# A fitted model's guesses for possibly hypothetical materials (not first-principles results)

ML-r²SCAN gives K2B2Se3O10 (Pnma) a total intensity of the IR-active modes of 10397 km/mol. ML-r2SCAN and r2SCAN+rVV10 predicts that Na₂CdGeTe₂Se₂ (C2) has a maximum polar LO phonon wavenumber of 279 cm^-1. ML-r²SCAN gives Ba₂AgF₆ (P1̄) (temperature: 300 K) a κ_L along c of 1.5 W/m-K. ML-HSE06 predicts that I_Se in KCu₂NbSe₄ (Ama2) (remark: further charges may be stable) has a donor ionization energy (+/0) of 0.9 eV. ML-r2SCAN+rVV10 gives the vanadium monoboride (111)/tungsten(110) interface an interface distance d_int of 1.7 Å. ML-HSE06+D3 predicts that WHfS₄ (P6̄m2) has a net magnetic moment μ of 0.00 μ_B/atom. ML-r²SCAN predicts that Nb8SiB12C2 (Pmm2) has a shear sound velocity of 5.5 km s⁻¹. ML-GGA-PBEsol predicts that Y4Ru3 (I-43m) has a net magnetic moment μ of 0.00 μ_B/atom.